Estimates from a network trained on simulations for materials that may not exist (not calculations)

With ML-r2SCAN+rVV10, we obtain for monoclinic Au<sub>20</sub>H<sub>14</sub>Se<sub>6</sub>PdS<sub>4</sub> in P2<sub>1</sub>/m a DOS effective mass m<sub>d</sub>* of the conduction band of 0.68 m0.
Calculations on cubic NH<sub>4</sub>MnO<sub>4</sub> in P2<sub>1</sub>3 with ML-r2SCAN+rVV10 yield a DOS effective mass m<sub>d</sub>* of the conduction band of 8.6 m0.
Calculations on tetragonal Na<sub>10</sub>Tl<sub>5</sub>Cr<sub>3</sub>Cl<sub>24</sub> in I-4m2 with ML-r2SCAN+U+rVV10 yield a DOS effective mass m<sub>d</sub>* of the conduction band of 6.6 m0.
With ML-r2SCAN+rVV10, we obtain for monoclinic C<sub>4</sub>As<sub>2</sub>KN<sub>3</sub>O in P2<sub>1</sub>/c a DOS effective mass m<sub>d</sub>* of the conduction band of 3.6 m0.
With ML-r2SCAN+rVV10, we obtain for monoclinic K<sub>11</sub>Na<sub>3</sub>Y<sub>3</sub>Cl<sub>2</sub>F<sub>21</sub> in P2<sub>1</sub>/c a DOS effective mass m<sub>d</sub>* of the conduction band of 0.58 m0.
Calculations on orthorhombic Rb<sub>2</sub>TeOF<sub>4</sub> in Cmcm with ML-DFT-r2SCAN yield a DOS effective mass m<sub>d</sub>* of the conduction band of 3.2 m0.
Calculations on monoclinic Ra<sub>16</sub>Sb<sub>4</sub>Se<sub>3</sub>SN<sub>4</sub> in P2<sub>1</sub>/m with ML-r2SCAN+rVV10 yield a DOS effective mass m<sub>d</sub>* of the conduction band of 0.47 m0.
With ML-DFT-r2SCAN, we obtain for Ag(AsBr6)Br in Pnma a DOS effective mass m<sub>d</sub>* of the conduction band of 4.6 m0.
Calculations on triclinic La<sub>2</sub>Te<sub>4</sub>SO<sub>14</sub> in P-1 with ML-DFT-r2SCAN yield a DOS effective mass m<sub>d</sub>* of the conduction band of 3.5 m0.
With ML-r2SCAN+rVV10, we obtain for C34H30Ba2NiO12 in P-1 a DOS effective mass m<sub>d</sub>* of the conduction band of 8.3 m0.
Calculations on monoclinic FrIn<sub>2</sub>Ag<sub>2</sub>H<sub>3</sub>S<sub>6</sub> in P2<sub>1</sub>/m with ML-DFT-r2SCAN yield a DOS effective mass m<sub>d</sub>* of the conduction band of 0.31 m0.
With ML-r2SCAN+U, we obtain for monoclinic Ba<sub>2</sub>Mg<sub>5</sub>Fe<sub>2</sub>Si<sub>4</sub>O<sub>17</sub> in C2/c a DOS effective mass m<sub>d</sub>* of the conduction band of 6.7 m0.
With ML-DFT-r2SCAN, we obtain for orthorhombic LiY<sub>2</sub>TaN<sub>4</sub> in Fmm2 a DOS effective mass m<sub>d</sub>* of the conduction band of 0.61 m0.
With ML-DFT-r2SCAN, we obtain for SrZn2F6 in P-31m a DOS effective mass m<sub>d</sub>* of the conduction band of 0.48 m0.
Calculations on monoclinic YSc<sub>7</sub>Re<sub>2</sub>Cl<sub>8</sub> in Cc with ML-DFT-r2SCAN yield a DOS effective mass m<sub>d</sub>* of the conduction band of 4.9 m0.
Calculations on tetragonal Al<sub>2</sub>TaO<sub>4</sub>(AsO<sub>4</sub>) in I-4m2 with ML-DFT-r2SCAN yield a DOS effective mass m<sub>d</sub>* of the conduction band of 2.21 m0.
Calculations on triclinic C<sub>20</sub>H<sub>14</sub>CuN<sub>10</sub>O<sub>14</sub>Se<sub>4</sub> in P-1 with ML-r2SCAN+rVV10 yield a DOS effective mass m<sub>d</sub>* of the conduction band of 9.8 m0.
With ML-r2SCAN+rVV10, we obtain for hexagonal Ca<sub>4</sub>OI<sub>6</sub> in P6<sub>3</sub>mc a DOS effective mass m<sub>d</sub>* of the conduction band of 4.0 m0.
Calculations on Li4Y3NpTe8 in R-3m with ML-r2SCAN+rVV10 yield a DOS effective mass m<sub>d</sub>* of the conduction band of 0.61 m0.
With ML-DFT-r2SCAN, we obtain for rhombohedral FrK(ClO<sub>4</sub>)<sub>2</sub> in R-3m a DOS effective mass m<sub>d</sub>* of the conduction band of 0.53 m0.
Calculations on rhombohedral Ba<sub>3</sub>FeS<sub>4</sub> in R-3c with ML-r2SCAN+U yield a DOS effective mass m<sub>d</sub>* of the conduction band of 7.7 m0.
With ML-DFT-r2SCAN, we obtain for monoclinic LiGa<sub>2</sub>P<sub>5</sub>O<sub>16</sub> in Pc a DOS effective mass m<sub>d</sub>* of the conduction band of 0.56 m0.
Calculations on rhombohedral Cl<sub>3</sub>SbS<sub>3</sub> in R3c with ML-DFT-r2SCAN yield a DOS effective mass m<sub>d</sub>* of the conduction band of 3.2 m0.
With ML-r2SCAN+rVV10, we obtain for tetragonal RbMg<sub>2</sub>InSe<sub>4</sub> in I-42m a DOS effective mass m<sub>d</sub>* of the conduction band of 0.246 m0.
Calculations on orthorhombic Bi(O<sub>2</sub>)F in Cmcm with ML-r2SCAN+rVV10 yield a DOS effective mass m<sub>d</sub>* of the conduction band of 0.73 m0.
Calculations on SrN in C2/m with ML-r2SCAN+rVV10 yield a DOS effective mass m<sub>d</sub>* of the conduction band of 2.55 m0.
With ML-DFT-r2SCAN, we obtain for RbCuGaF6 in Imma a DOS effective mass m<sub>d</sub>* of the conduction band of 11.8 m0.
Calculations on monoclinic IrVSe<sub>4</sub> in C2 with ML-r2SCAN+rVV10 yield a DOS effective mass m<sub>d</sub>* of the conduction band of 2.9 m0.
With ML-r2SCAN+rVV10, we obtain for SrHfSeS2 in P4/mmm a DOS effective mass m<sub>d</sub>* of the conduction band of 0.83 m0.
Calculations on triclinic Ca<sub>2</sub>(Ge<sub>2</sub>O<sub>5</sub>)(GeO<sub>3</sub>) in P-1 with ML-DFT-r2SCAN yield a DOS effective mass m<sub>d</sub>* of the conduction band of 0.41 m0.
Calculations on monoclinic AlB<sub>3</sub>O<sub>6</sub> in C2 with ML-DFT-r2SCAN yield a DOS effective mass m<sub>d</sub>* of the conduction band of 0.57 m0.
With ML-r2SCAN+rVV10, we obtain for rhombohedral BaCeBr<sub>6</sub> in R-3 a DOS effective mass m<sub>d</sub>* of the conduction band of 45 m0.